Estimates from a network trained on simulations

Calculations on a Nb-site vacancy in yttrium niobate (YNbO4) (I41/a, tetragonal) with ML-HSE06 hybrid DFT (remark: further charges may be stable) yield a (0/-) level relative to the valence band maximum of 2.24 eV.
With ML-HSE06 hybrid DFT, we obtain for Ba6FeIr2O12 (C2/m, monoclinic) a predicted bandgap of 0.26 eV.
With ML-r2SCAN+rVV10 with HSE06 band edges, we obtain for Fm-3m Li2O(111) on I-4m2 KGa3(110) an Ev(Li2O) - Ev(KGa3) of -2.98 eV.
With ML-r2SCAN+rVV10, we obtain for a-Ge6S37Si7Te50 (remark: a learned potential made the glass) an E_form of -0.10 eV/atom.
Calculations on ScZr2AlC (P42/mnm) with ML-r2SCAN meta-GGA yield an average linear thermal expansion coefficient at 300 K of 6.6 ppm/°C.
Calculations on amorphous Ta45Al35Si20 oxide with an ML model of a learned potential yield a mass density ρm of 4.80 g/cm^3.
Calculations on Pd3Te2 (R32, rhombohedral) with ML-r2SCAN meta-GGA yield a ρ(300 K) of 16.3 μΩ cm.
With ML-HSE06 with spin–orbit coupling, we obtain for the GaAs0.6875Sb0.3125–In0.5Al0.3125Ga0.1875As heterointerface, (001) orientation, at the in-plane lattice constant of AlAs0.9375P0.0625 (remark: this method failed a lab check) an Ev(GaAs0.6875Sb0.3125) - Ev(In0.5Al0.3125Ga0.1875As) of 0.48 eV.
With ML-r2SCAN+U, we obtain for a neutral La-site vacancy in CaLaFeNbO6 (Pc, monoclinic) (La-rich) an energy of formation of 7.10 eV.
With ML-r2SCAN with HSE06's shift, we obtain for a-Hf0.6P0.4O2.2 (remark: a learned potential made the glass; this method failed a lab check) a predicted Tauc optical gap of 6.04 eV.
Calculations on RbNa3Sr2Si2S8 (P2, monoclinic) (temperature: 300) with ML-r2SCAN meta-GGA yield an isotopically pure average lattice thermal conductivity at 300 K (r2SCAN, BTE) of 0.64 W/(m K).
With ML-r2SCAN meta-GGA, we obtain for ThFe3Si30H34 (P-1, triclinic) a CBM effective mass of 2.71 m_0.
With ML-r2SCAN+D4, we obtain for the (201) surface of K2Cr2PuS6 (C2/m) an ionization potential (IP) of 4.33 eV.
With ML-r2SCAN+rVV10, we obtain for C9H15NOS (P-1) a hole effective mass mh* of 8.7 m_0.
With ML-r2SCAN meta-GGA, we obtain for the (102) surface of Ti5Rh6Ga (P4/mmm) an E_surf of 2.02 J m-2.
With ML-r2SCAN+U, we obtain for SrMn2Pb3W2Se3O9 (P-1, triclinic) (at 300 K) a κ_lat without phonon-isotope scattering of 1.03 W/(m K).